# Values estimated by a neural network for materials that may not exist

Within ML-r²SCAN+D3, amorphous Ge27Si19Se54 (remark: a learned potential made the glass) is found to have an energy of formation of -0.21 eV atom⁻¹.
amorphous Si0.39Sc0.38Mg0.23O1.05N0.35 was studied in ML-r²SCAN (remark: a learned potential made the glass), where its energy of formation equals -2.70 eV atom⁻¹.
Within ML-r²SCAN+D3, amorphous Ge42Te27Se31 (at.%) (remark: a learned potential made the glass) is found to have an energy of formation of -0.05 eV atom⁻¹.
amorphous Al50Sb50 oxide was studied in ML-r²SCAN (remark: a learned potential made the glass), where its energy of formation equals -2.40 eV atom⁻¹.
Within ML-r²SCAN+D3, amorphous Sb16Te84 (at.%) (remark: a learned potential made the glass) is found to have an energy of formation of 0.07 eV atom⁻¹.
Within ML-r²SCAN, amorphous SiO2–Al2O3–Ta2O5 (67.5 mol% SiO2, 26.5 mol% Al2O3, 6 mol% Ta2O5) (remark: a learned potential made the glass) is found to have an energy of formation of -2.97 eV atom⁻¹.
amorphous As35Se52Te13 was studied in ML-r²SCAN+D3 (remark: a learned potential made the glass), where its energy of formation equals 0.01 eV atom⁻¹.
amorphous Mg15Te85 (at.%) was studied in ML-r²SCAN+D3 (remark: a learned potential made the glass), where its energy of formation equals -0.11 eV atom⁻¹.
Within ML-r²SCAN, amorphous Si0.65Ta0.35O1.16N0.68 (remark: a learned potential made the glass) is found to have an energy of formation of -2.12 eV atom⁻¹.
Within ML-r²SCAN, amorphous SiO2–La2O3 (66.7 mol% SiO2, 33.3 mol% La2O3) (remark: a learned potential made the glass) is found to have an energy of formation of -3.37 eV atom⁻¹.
amorphous Al11Ge27Sb6Te11S45 (at.%) was studied in ML-r²SCAN+D3 (remark: a learned potential made the glass), where its energy of formation equals -0.39 eV atom⁻¹.
amorphous Se84Ta11Al5 oxide was studied in ML-r²SCAN (remark: a learned potential made the glass), where its energy of formation equals -1.71 eV atom⁻¹.
amorphous Ge13Sb9Ga15Se63 was studied in ML-r²SCAN+D3 (remark: a learned potential made the glass), where its energy of formation equals -0.34 eV atom⁻¹.
Within ML-r²SCAN+D3, amorphous Ge11Si4Se85 (remark: a learned potential made the glass) is found to have an energy of formation of -0.06 eV atom⁻¹.
Within ML-r²SCAN, amorphous Si0.61Al0.29Sr0.1O1.15N0.4 (remark: a learned potential made the glass) is found to have an energy of formation of -2.48 eV atom⁻¹.
amorphous Si60Y34Ti6 oxide was studied in ML-r²SCAN (remark: a learned potential made the glass), where its energy of formation equals -3.23 eV atom⁻¹.